Machine-learning estimates, not calculations

- zinc-blende InP, Ti at a site normally held by In adjacent to a vacancy left by a missing In atom: estimated HSE06 stabilization energy of the pair in Ti_In(+1) + v_In(-1) → Ti_In–v_In(0) 0.56 eV
- wurtzite GaN (P63mc), Cu occupying one Ga site with a single Ga atom replacing N as its nearest neighbour: surrogate HSE06 binding energy of the neutral pair 4.24 eV